formula	space group	method	result
ScGa2CN3O	P21	ML-r²SCAN+rVV10, without spin-orbit coupling, averaged at 300 K, over all directions	average effective mass of holes 2.0 m_0
CeITe	C2/c	ML-r²SCAN+rVV10	effective mass of holes 13 m_0
Ag2H18C14SeO8	Cm	ML-r2SCAN meta-GGA	effective mass of holes 5 m_0
P2S6SnTl2	P-3	ML-r²SCAN+rVV10	effective mass of holes 1.3 m_0
AsNa3O2S2	Pbca	ML-r2SCAN meta-GGA	effective mass of holes 8 m_0
KAg2Cl3	Immm	ML-r²SCAN+rVV10	effective mass of holes 1.0 m_0
Br2Ca3O3S3Te2	P-1	ML-r2SCAN meta-GGA	effective mass of holes 2.1 m_0
K3NiH5	Cmcm	ML-r2SCAN meta-GGA	effective mass of holes 7 m_0
Al2MgN4Si	Pmn2_1	ML-r²SCAN, averaged at 300 K, over all directions	average effective mass of holes 1.8 m_0
C8H12BrN3O3Mo	P2_1	ML-r²SCAN+rVV10	effective mass of holes 9 m_0
neodymium mononitride	Fm-3m	ML-r2SCAN meta-GGA	effective mass of holes 0.4 m_0
Ca2Cu3I5LaO3	Cm	ML-r²SCAN+rVV10	effective mass of holes 2.9 m_0
F6YYb	C2	ML-r²SCAN+rVV10	effective mass of holes 19 m_0
Sn3PbF9	C2/c	ML-r²SCAN+U	effective mass of holes 4 m_0
MoN4Zn3	I-42m	ML-r2SCAN meta-GGA	effective mass of holes 1.2 m_0
CsHoO2	P6_3/mmc	ML-r2SCAN meta-GGA	effective mass of holes 2.4 m_0
C15H9BrClN2S3Re	P-1	ML-r²SCAN+rVV10	effective mass of holes 12 m_0
Br15Cl5Cu3Fe4Na6	P2_1/m	ML-r²SCAN+U+rVV10	effective mass of holes 5 m_0
C15H16BrLaSe	P-1	ML-r²SCAN+rVV10	effective mass of holes 7 m_0
Al8O15	P-1	ML-HSE06 hybrid DFT	effective mass of holes 4 m_0
KRaAuH4	P21/m	ML-r2SCAN meta-GGA	effective mass of holes 1.1 m_0
HgO8Re2	P-3	ML-r²SCAN+rVV10	effective mass of holes 3 m_0
At6K7O4Rb7	C2/c	ML-r²SCAN+rVV10	effective mass of holes 14 m_0
La5Nb9O21Zn3	P1	ML-r2SCAN meta-GGA	effective mass of holes 1.7 m_0
CaCsHfKTe4	P2/m	ML-r²SCAN+rVV10	effective mass of holes 0.5 m_0
BeV2Ga3SbPb3O15	C2/m	ML-r2SCAN meta-GGA	effective mass of holes 7 m_0
GeLi4O6Ti	C2	ML-r2SCAN meta-GGA	effective mass of holes 2.3 m_0
Ge8H14S2Sb6Zn	P-1	ML-r²SCAN+rVV10	effective mass of holes 0.9 m_0
Cl9Fr3Mg2Pb	P-3m1	ML-r²SCAN+U+rVV10	effective mass of holes 1.6 m_0
I4NpO	I4/m	ML-r²SCAN+rVV10	effective mass of holes 1.1 m_0
GeHf3Na4O10	Pna2_1	ML-r2SCAN meta-GGA	effective mass of holes 4 m_0
Na2TiGd2S6	C2/m	ML-r2SCAN meta-GGA	effective mass of holes 0.8 m_0